Surrogate-model predictions for materials that may not exist (not first-principles results):

ML-r2SCAN+U run on BaSrTiF6 [C2/m], (31-1) surface finished: valence band maximum below the vacuum level = 3.0 eV
ML-r2SCAN+rVV10 run on PtTe contact to ML MoSSe (S side down) finished: unrelaxed work of separation W_sep = 0.3 J m-2
ML-r2SCAN+rVV10 run on amorphous Nb90Si10 oxide (remark: a learned potential made the glass) finished: E_form = -2.8 eV/atom
ML-DFT-r2SCAN run on BaLaPb6(101) [P4/mmm] finished: surface energy per unit area = 0.5 J m-2
ML-DFT-r2SCAN run on CrIr4V3 [P4/mmm] finished: predicted VBM–CBM gap = 0.0 eV
ML-r2SCAN+rVV10 run on Al2As4GeZn(213) [I-42m] finished: valence band maximum below the vacuum level = 5.3 eV
ML-DFT-HSE06 run on AlO6SbV(100) [P4_2nm], from the bulk band edges finished: valence band maximum below the vacuum level = 8.7 eV
ML-DFT-r2SCAN run on NbMnMo [P4/nmm] finished: ΔHf = 0.0 eV/atom
ML-DFT-HSE06 run on MoO6W [P1] finished: predicted VBM–CBM gap = 3.1 eV
ML-r2SCAN+rVV10 run on ZnCd3Br3Cl5 [I41/amd] finished: modulus of elasticity in shear = 12 GPa
ML-DFT-r2SCAN run on CsO6Sb2 [Fd-3m] finished: ΔHf = -1.5 eV/atom
ML-r2SCAN+rVV10 run on F3GaIn5O9Tl(-131) [P1] finished: surface energy per unit area = 1.1 J m-2
ML-r2SCAN+rVV10 run on Hg7Mg8RhTe16 [R3m] finished: predicted VBM–CBM gap = 0.2 eV
ML-HSE06 + SOC run on Si0.34375Ge0.65625/Si0.6875Ge0.3125 interface grown on Ge(110) (remark: this method failed a lab check) finished: valence band offset ΔEv (positive if lower in Si0.6875Ge0.3125) = 0.2 eV
ML-DFT-r2SCAN run on CoIr2As4 [Fm-3m] finished: ΔHf = -0.2 eV/atom
ML-r2SCAN+rVV10 run on NpH3CPO5 [P-1] finished: modulus of elasticity in shear = 17 GPa
ML-r2SCAN+rVV10 run on Ag2AlInSe2Te2(20-1) [C2] finished: surface energy per unit area = 0.4 J m-2
ML-DFT-r2SCAN run on C8H16N2O8S2 [P-1], evaluated at temperature T = 300 K finished: phonon thermal conductivity of the isotopically pure crystal = 1.7 W m⁻¹ K⁻¹
ML-HSE06 + SOC run on In0.75Al0.1875Ga0.0625As/ZnTe on ZnTe(110) (remark: this method failed a lab check) finished: conduction band offset ΔEc (positive if lower in In0.75Al0.1875Ga0.0625As) = 1.4 eV
ML-r2SCAN+U run on O6Sn2Ti [P-42_1m] finished: hole effective mass = 2.1 mₑ
ML-r2SCAN+U run on Co2ScSbO6 [R3] finished: hole effective mass = 8 mₑ
ML-HSE06 + SOC run on In0.4375Ga0.5625As/Cd0.875Mg0.125S0.8125Te0.1875 interface grown on Sn(110) (remark: this method failed a lab check) finished: valence band offset ΔEv (positive if lower in Cd0.875Mg0.125S0.8125Te0.1875) = 1.0 eV
ML-DFT-r2SCAN run on Ni(In) alloy at 500 K finished: Gibbs energy of GB segregation = -0.7 eV
ML-r2SCAN+rVV10 run on Ca2GdO3 [P-3m1], (0001) surface finished: vacuum work function = 3.6 eV
ML-r2SCAN+rVV10 run on film of Pt(111) on Pd2Si(0001) (Fe2P type) (remark: this method failed a lab check) finished: ideal work of separation = 3.5 J m-2
ML-DFT-r2SCAN run on Sc4LaN2 [Cmcm], neutral N vacancy, N-rich finished: E_f = 4.4 eV
ML-DFT-r2SCAN run on B4C2LaTh(010) [Pbam] finished: surface energy per unit area = 1.7 J m-2
ML-r2SCAN+rVV10 run on Zr-Ge-Nb-O glass (cation ratio Zr:Ge:Nb = 41:33:26) (remark: a learned potential made the glass) finished: E_form = -2.8 eV/atom
ML-DFT-r2SCAN run on Cd2Ge3Mo2O16Pu(01-18) [R3m] finished: surface energy per unit area = 0.7 J m-2
ML-r2SCAN+rVV10 run on BLa4N3Sb3Tb2 [C2] (remark: 4f levels left out) finished: predicted VBM–CBM gap = 0.0 eV
ML-DFT-r2SCAN run on Au4Ba3In7 [C2/m] finished: bulk modulus B = 52 GPa
ML-r2SCAN+U run on Fe3Ni2O16Se3Ta(11-20) [R3] finished: valence band maximum below the vacuum level = 6.6 eV